Rough figures, taken from calculations and perturbed at random.

Note that the approximate r2SCAN+rVV10 with HSE06 band edges valence band step from MoS₂ to HfSeS for a bilayer with MoS₂ on top of HfSeS (remark: this method failed a lab check: barrier for holes) is -0.1 eV.
If you need the valence band step from PdS₂ to MoSeTe for a bilayer with PdS₂ on top of MoSeTe (remark: this method failed a lab check: barrier for holes), approximate r2SCAN+rVV10 with HSE06 band edges gives 1.41 eV.
Here the valence band step from Sb₂Te₃ to ZrNCl for a bilayer with Sb₂Te₃ on top of ZrNCl (remark: this method failed a lab check: barrier for holes) is given by approximate r2SCAN+rVV10 with HSE06 band edges as about -2.16 eV.
Modelling a bilayer with MoSTe on top of WSeTe (remark: this method failed a lab check: barrier for holes) with approximate r2SCAN+rVV10 with HSE06 band edges, one finds that the valence band step from MoSTe to WSeTe is about -0.1 eV.
With the approximate r2SCAN+rVV10 with HSE06 band edges functional, the valence band step from CF to PbI₂ for a bilayer with CF on top of PbI₂ (remark: this method failed a lab check: barrier for holes) works out to 2.32 eV.
Using approximate r2SCAN+rVV10 with HSE06 band edges, we find that the valence band step from In₂Se₃-tet to PtSSe for a bilayer with In2Se3-tet on top of PtSSe (remark: this method failed a lab check: barrier for holes) is about 0.1 eV.
With exchange and correlation described by approximate r2SCAN+rVV10 with HSE06 band edges, the valence band step from PdS₂ to SnSe₂ for a bilayer with PdS₂ on top of SnSe₂ (remark: this method failed a lab check: barrier for holes) is -0.44 eV.
The approximate r2SCAN+rVV10 with HSE06 band edges prediction for the valence band step from PtSeTe to WSeS of a bilayer with PtSeTe on top of WSeS (remark: this method failed a lab check: barrier for holes) is about -1.36 eV.
The valence band step from PtSSe to Mo₀.₇₅W₀.₂₅Se₂ obtained with approximate r2SCAN+rVV10 with HSE06 band edges for a bilayer with PtSSe on top of W₀.₂₅Mo₀.₇₅Se₂ (remark: this method failed a lab check: barrier for holes) is about 0.98 eV.
System: HfS2 on WSe2 (remark: this method failed a lab check: barrier for holes); functional: approximate r2SCAN+rVV10 with HSE06 band edges; valence band step from HfS₂ to WSe₂: 1.63 eV.
With the approximate r2SCAN+rVV10 with HSE06 band edges functional, the valence band step from MoSeTe to HfS₂ for a bilayer with MoSeTe on top of HfS₂ (remark: unreliable, as it has next to no gap; this method failed a lab check: barrier for holes) works out to about -1.43 eV.
The table lists the approximate r2SCAN+rVV10 with HSE06 band edges valence band step from LaOBr to GeS for LaOBr on GeS (remark: this method failed a lab check: barrier for holes) as 2.44 eV.
Property: valence band step from Mo₀.₇₅W₀.₂₅Te₂ to PbI₂; system: a bilayer with W₀.₂₅Mo₀.₇₅Te₂ on top of PbI₂ (remark: this method failed a lab check: barrier for holes); approximate r2SCAN+rVV10 with HSE06 band edges value: -1.76 eV.
For the valence band step from Mo₀.₂₅W₀.₇₅Se₂ to SnSe₂ of Mo0.25W0.75Se2 on SnSe2 (remark: this method failed a lab check: barrier for holes), approximate r2SCAN+rVV10 with HSE06 band edges yields -1.00 eV.
